Surrogate-model predictions

- Fd-3m YRh2(100) on Fd-3m SrPd2(100): ML-r2SCAN+rVV10 work of separation per unit area 3.6 J/m²
- film of cubic BaF$_2$(111) on trigonal Se(10-10): ML-r2SCAN+rVV10 work of separation per unit area 0.23 J/m²
- In(101)/CeO$_2$(110) (fluorite structure): ML-r2SCAN+rVV10 (remark: this method failed a lab check: a work of adhesion's change between two substrates) interface separation energy 1.28 J/m²
- R-3m GeSb2Te4(0001) on Pnnm Bi2O2S(110): ML-r2SCAN+rVV10 work of separation per unit area 0.29 J/m²
- potassium hexachloroplatinate (110) on a MgAl2Se4(0001) substrate: ML-r2SCAN+rVV10 work of separation per unit area 0.15 J/m²
- film of orthorhombic Cr$_3$C$_2$(101) on tetragonal SrWO$_4$(101): ML-r2SCAN+rVV10 (remark: this method failed a lab check: work of separation) work of separation per unit area 0.95 J/m²
- film of cubic BaS(100) on tetragonal SrO$_2$(001): ML-r2SCAN+rVV10 work of separation per unit area 0.52 J/m²
- film of cubic Ge(110) on cubic CsPbF$_3$(110): ML-r2SCAN+rVV10 work of separation per unit area 0.68 J/m²